| compound | method | density [g/cm³] |
|---|---|---|
| amorphous lanthanum aluminum oxide (La0.6Al0.4O1.5) | an ML model of a learned potential | 5.09 |
| a-GeTaON (26.6 at.% Ge, 8.9 at.% Ta, 43.3 at.% O and 21.3 at.% N) | an ML model of a learned potential | 4.95 |